* Pt₃Sn(111)/ZrO₂(111) (baddeleyite structure): ML-r²SCAN+rVV10 with HSE06 band edges Schottky barrier Φn 1.85 eV